Task: estimate the ML-r2SCAN+rVV10 result for Al-La-Hf-O-N glass (cation ratio Al:La:Hf = 68:18:14, N/(N+O) = 0.13) (remark: a learned potential made the glass).
Answer: mass density (ρ) 4.9 g/cc

Task: estimate the ML-r2SCAN+rVV10 result for BNaOx glass (B:Na = 71:29) (remark: a learned potential made the glass).
Answer: mass density (ρ) 2.2 g/cc

Task: estimate the ML-r2SCAN+rVV10 result for amorphous Si78P22 oxynitride with 5% N (remark: a learned potential made the glass).
Answer: mass density (ρ) 2.3 g/cc

Q: What does ML-r2SCAN+rVV10 give for Bi–Te–Se glass (13 at.% Bi, 76 at.% Te and 11 at.% Se) (remark: a learned potential made the glass)?
A: The mass density (ρ) is 5.9 g/cc.

Q: What does ML-r2SCAN+rVV10 give for AlTaSiHfOx glass (Al:Ta:Si:Hf = 48:24:24:4) (remark: a learned potential made the glass)?
A: The mass density (ρ) is 4.5 g/cc.

Q: What does ML-r2SCAN+rVV10 give for SnSiGaOx glass (Sn:Si:Ga = 56:32:12) (remark: a learned potential made the glass)?
A: The mass density (ρ) is 5.0 g/cc.

Q: What does ML-r2SCAN+rVV10 give for amorphous Sb19Te69Se12 (remark: a learned potential made the glass)?
A: The mass density (ρ) is 5.7 g/cc.

Q: What does ML-r2SCAN+rVV10 give for Si-Mg-O-N glass (cation ratio Si:Mg = 80:20, N/(N+O) = 0.07) (remark: a learned potential made the glass)?
A: The mass density (ρ) is 2.5 g/cc.

Task: estimate the ML-r2SCAN+rVV10 result for NbGaSnOx glass (Nb:Ga:Sn = 53:24:23) (remark: a learned potential made the glass).
Answer: mass density (ρ) 5.0 g/cc

Task: estimate the ML-r2SCAN+rVV10 result for SiCaPbOx glass (Si:Ca:Pb = 73:17:10) (remark: a learned potential made the glass).
Answer: mass density (ρ) 3.1 g/cc

Q: What does ML-r2SCAN+rVV10 give for Si-Al-La-O-N glass (cation ratio Si:Al:La = 57:28:15, N/(N+O) = 0.58) (remark: a learned potential made the glass)?
A: The mass density (ρ) is 3.7 g/cc.

Task: estimate the ML-r2SCAN+rVV10 result for SrLaOx glass (Sr:La = 59:41) (remark: a learned potential made the glass).
Answer: mass density (ρ) 5.1 g/cc

Task: estimate the ML-r2SCAN+rVV10 result for amorphous As12Ge4In7Ca77 (remark: a learned potential made the glass).
Answer: mass density (ρ) 2.3 g/cc

Task: estimate the ML-r2SCAN+rVV10 result for amorphous As49In20Te31 (remark: a learned potential made the glass).
Answer: mass density (ρ) 5.5 g/cc

Q: What does ML-r2SCAN+rVV10 give for In-Sn-Zn-O glass (cation ratio In:Sn:Zn = 63:27:10) (remark: a learned potential made the glass)?
A: The mass density (ρ) is 6.7 g/cc.

Task: estimate the ML-r2SCAN+rVV10 result for InWAlGaOx glass (In:W:Al:Ga = 68:18:9:5) (remark: a learned potential made the glass).
Answer: mass density (ρ) 6.6 g/cc

Task: estimate the ML-r2SCAN+rVV10 result for titanium aluminum oxide glass (Al/(Ti+Al) = 0.19) (remark: a learned potential made the glass).
Answer: mass density (ρ) 3.8 g/cc

Task: estimate the ML-r2SCAN+rVV10 result for Hf-La-Al-O-N glass (cation ratio Hf:La:Al = 58:28:14, N/(N+O) = 0.5) (remark: a learned potential made the glass).
Answer: mass density (ρ) 8.0 g/cc

Task: estimate the ML-r2SCAN+rVV10 result for W–Sb–Se glass (29 at.% W, 14 at.% Sb and 57 at.% Se) (remark: a learned potential made the glass).
Answer: mass density (ρ) 7.4 g/cc

Q: What does ML-r2SCAN+rVV10 give for La-Zn-Hf-O-N glass (cation ratio La:Zn:Hf = 54:29:17, N/(N+O) = 0.39) (remark: a learned potential made the glass)?
A: The mass density (ρ) is 6.7 g/cc.

Q: What does ML-r2SCAN+rVV10 give for amorphous Ga39Zn38Ag23 oxide (remark: a learned potential made the glass)?
A: The mass density (ρ) is 5.8 g/cc.

Q: What does ML-r2SCAN+rVV10 give for amorphous Fe53W25Hf22 oxynitride with 50% N (remark: a learned potential made the glass)?
A: The mass density (ρ) is 7.5 g/cc.

Task: estimate the ML-r2SCAN+rVV10 result for TaHfTiOx glass (Ta:Hf:Ti = 69:24:7) (remark: a learned potential made the glass).
Answer: mass density (ρ) 7.8 g/cc

Task: estimate the ML-r²SCAN result for glassy Fe–Cu–B (48 at.% Fe, 18 at.% Cu and 34 at.% B) (remark: a learned potential made the glass).
Answer: mass density (ρ) 7.2 g/cc